trigonal Ba3Ta2VO9 in P-3m1, O vacancy defect (Va_O) by ML-HSE (remark: further charges may be stable) => (+/0) donor level above the valence band 1.59 eV
Na5Pr4Si4O16F in I-4, N on O's site by ML-r²SCAN with HSE06 band edges (remark: further charges may be stable; 4f levels left out) => (+/0) donor level above the valence band 1.46 eV
orthorhombic CaGa2O4 in Pna21, Si atom occupying a Ga lattice site (SiGa) by ML-r²SCAN with HSE06 band edges (remark: further charges may be stable) => (+/0) donor level above the valence band 4.92 eV
orthorhombic CoNi3O4 in Pmmm, F atom occupying an O lattice site (FO) by ML-r²SCAN with HSE06 band edges (remark: further charges may be stable) => (+/0) donor level above the valence band 2.90 eV
triclinic C3H4InN2Cl3 in P-1, H vacancy defect (VH) by ML-r²SCAN+rVV10 with HSE06 band edges (remark: further charges may be stable) => (+/0) donor level above the valence band 2.76 eV
γ-MnP4, S atom occupying a P lattice site (SP) by ML-r²SCAN with HSE06 band edges (remark: further charges may be stable) => (+/0) donor level above the valence band 1.14 eV
Li2PdO2 in Immm, Cl on O's site by ML-r²SCAN with HSE06 band edges (remark: further charges may be stable) => (+/0) donor level above the valence band 2.08 eV
monoclinic Ac3AlN4 in Cm, Ac interstitial (Ac_i) by ML-r²SCAN with HSE06 band edges (remark: further charges may be stable) => (+/0) donor level above the valence band 1.56 eV
GaAl3N4 in Cm, interstitial Al by ML-HSE (remark: further charges may be stable) => (+/0) donor level above the valence band 4.30 eV
monoclinic La2ScAlO6 in P21/c, Zr atom occupying a La lattice site (ZrLa) by ML-r²SCAN with HSE06 band edges (remark: further charges may be stable) => (+/0) donor level above the valence band 4.95 eV
ZrSnF6 in P2/c, S on F's site by ML-r²SCAN+rVV10 with HSE06 band edges (remark: further charges may be stable) => (+/0) donor level above the valence band 1.75 eV
rhombohedral ordered BeTe0.5Se0.5 in R3, Se vacancy defect (VSe) by ML-DD-RSH-CAM (remark: further charges may be stable) => (+/0) donor level above the valence band 1.77 eV
monoclinic Rb2WO4 in C2/m, Cl atom occupying an O lattice site (ClO) by ML-HSE (remark: further charges may be stable) => (+/0) donor level above the valence band 3.88 eV
In2S3 in I41/amd, Al on In's site by ML-HSE (remark: further charges may be stable) => (+/0) donor level above the valence band 0.21 eV
tetragonal ZnSnP2 in I-42d, Sn antisite on the P site (SnP) by ML-HSE (remark: further charges may be stable) => (+/0) donor level above the valence band 0.25 eV
monoclinic SbAsO4 in P21/m, Ca atom occupying a Sb lattice site (CaSb) by ML-DD-RSH-CAM (remark: further charges may be stable) => (+/0) donor level above the valence band 1.33 eV
LiMgVO4 in Pnma, O vacancy by ML-HSE (remark: further charges may be stable) => (+/0) donor level above the valence band 3.95 eV
tetragonal Ag2SiP2 in I-42d, P vacancy defect (VP) by ML-DD-RSH-CAM (remark: further charges may be stable) => (+/0) donor level above the valence band 0.19 eV
tetragonal Fr2ZnO2 in I4/mmm, Fr vacancy defect (VFr) by ML-DD-RSH-CAM (remark: further charges may be stable) => (+/0) donor level above the valence band 1.14 eV
trigonal ordered Mg0.5Cd0.5Se in P3m1, Se interstitial (Se_i) by ML-HSE (remark: further charges may be stable) => (+/0) donor level above the valence band 0.44 eV
orthorhombic MgMoSO6 in P21212, Al atom occupying a Mg lattice site (AlMg) by ML-HSE (remark: further charges may be stable) => (+/0) donor level above the valence band 3.05 eV
cubic Ca16Zn24S5O35 in F-43m, Co atom occupying a Zn lattice site (CoZn) by ML-r²SCAN with HSE06 band edges (remark: further charges may be stable) => (+/0) donor level above the valence band 1.15 eV
cubic HfV2O7 in Pa-3, Mo atom occupying a vanadium lattice site (Mo_V) by ML-r²SCAN with HSE06 band edges (remark: further charges may be stable) => (+/0) donor level above the valence band 3.45 eV
orthorhombic AgAlP2S6 in Fdd2, As atom occupying a S lattice site (AsS) by ML-HSE (remark: further charges may be stable) => (+/0) donor level above the valence band 0.55 eV